Estimates, from a fitted model

For each compound: ML-estimated heat of formation [eV/atom]; ML-estimated volume per atom [Å³]; ML-estimated Debye temperature [kelvins]; ML-estimated thermal conductivity k [W/(m K)]; ML-estimated hardness [gigapascals]
HZnN is -0.26 11.4 400 10.7 4.04
Cs₆La₃AlO₉ is -2.66 22 221 0.76 3.24
Ni2AuPt is -0.04 13.5 268 67 2.12
Cu₂Bi is 0.07 17.1 220 37.4 2.79
Nd₂MgTiS₆ is -1.94 21 326 1.05 3.39
P31c SeF₄ is -1.68 15.8 182 1.23 1.19
P2₁ AlZrF₇ is -3.97 12.2 517 4.32 6.0
YCoSe₃ is -1.18 21 254 1.63 3.29
Mo₂TeS₆ is -0.52 22 222 4.26 1.97
Sr8Ni3Pb2W3O24 is -2.45 12.8 363 1.92 6.7
K₃SmCl₄O₁₃ is -1.01 16.3 262 1.14 1.18
SnF is -1.65 19.6 196 22.0 1.60
C2/m P3Bi7O18 is -1.81 14.2 278 1.51 3.74
Cs₃LuSb₂ is -0.73 46 107 0.68 1.05
NiB₆ is -0.12 7.5 937 39.0 23.3
TePd3 is -0.31 16.5 186 9.9 2.44
Tl₃CrO₃ is -1.26 19.8 153 1.11 1.75
P₃C₅ is 0.31 14.4 415 34.2 11.7
SrLi₄ is -0.01 29 216 36.6 0.231
GdCo is -0.17 20 233 12.8 2.48
EuSr₂Fe₂S₄F₄ is -2.57 18.0 306 1.81 3.09
CaZn3O4 is -2.14 12.9 398 6.7 4.77
Na₀.₈₂₈Zn₂.₀₇Ag₀.₀₉₂S₄ is -0.80 21 266 1.29 2.26
MoAs is -0.33 16.1 440 31.9 6.8